amorphous Hf84Mo16 oxide was studied in ML-r2SCAN+rVV10 (remark: a learned potential made the glass), where its mass density (ρ) equals 8.60 g/cm3.

amorphous Mg<sub>16</sub>Se<sub>84</sub> was studied in ML-r2SCAN+rVV10 (remark: a learned potential made the glass), where its mass density (ρ) equals 4.13 g/cm3.

amorphous La<sub>17</sub>Sb<sub>51</sub>Te<sub>26</sub>Se<sub>6</sub> was studied in ML-r2SCAN+rVV10 (remark: a learned potential made the glass), where its mass density (ρ) equals 6.03 g/cm3.

amorphous (La<sub>2</sub>O<sub>3</sub>)<sub>0.46</sub>(MgO)<sub>0.54</sub> was studied in ML-r2SCAN+rVV10 (remark: a learned potential made the glass), where its mass density (ρ) equals 5.46 g/cm3.